ML estimates for materials that may not exist.

With ML-r2SCAN meta-GGA, we obtain for GaTiHf2 (P4/mmm) a least unscreened plasma energy over polarisations of 2.77 eV.

Calculations on Ni2In2YLa7 (P21/m) with ML-r2SCAN meta-GGA yield a least unscreened plasma energy over polarisations of 1.68 eV.

With ML-r2SCAN meta-GGA, we obtain for Ba2La3ThPt6 (R-3m) a least unscreened plasma energy over polarisations of 3.23 eV.

With ML-r2SCAN meta-GGA, we obtain for Nd10Ga4Cu4Ni (Immm) a least unscreened plasma energy over polarisations of 1.63 eV.

With ML-r2SCAN meta-GGA, we obtain for ZnSiNi5Ge (C2/c) a least unscreened plasma energy over polarisations of 3.25 eV.

Calculations on Au8Ga6Zn2Zr3Ba5 (Cmcm) with ML-r2SCAN meta-GGA yield a least unscreened plasma energy over polarisations of 1.33 eV.

Calculations on Rh3TaZn4 (P4/mmm) with ML-r2SCAN meta-GGA yield a least unscreened plasma energy over polarisations of 3.31 eV.

Calculations on Ba4TcNi2IrN2 (Pm) with ML-r2SCAN+rVV10 yield a least unscreened plasma energy over polarisations of 0.72 eV.

With ML-r2SCAN meta-GGA, we obtain for Rh15NbHf6La2 (P-3) a least unscreened plasma energy over polarisations of 2.27 eV.

With ML-r2SCAN+rVV10, we obtain for Bi2PdSc (P4/nmm) a least unscreened plasma energy over polarisations of 3.54 eV.

Calculations on VRhAuZn (P4mm) with ML-r2SCAN meta-GGA yield a least unscreened plasma energy over polarisations of 3.44 eV.

With ML-r2SCAN meta-GGA, we obtain for AlCuMg (P4/nmm) a least unscreened plasma energy over polarisations of 5.98 eV.

With ML-r2SCAN meta-GGA, we obtain for IrRe8Cu3Co4 (I4/mmm) a least unscreened plasma energy over polarisations of 2.44 eV.

Calculations on Ca2Ag3Ni2Zn (Cm) with ML-r2SCAN meta-GGA yield a least unscreened plasma energy over polarisations of 3.64 eV.

Calculations on Mg5Al4Bi (P4/mmm) with ML-r2SCAN meta-GGA yield a least unscreened plasma energy over polarisations of 6.48 eV.

Calculations on Sn2Pd3S2 (R-3m) with ML-r2SCAN meta-GGA yield a least unscreened plasma energy over polarisations of 2.55 eV.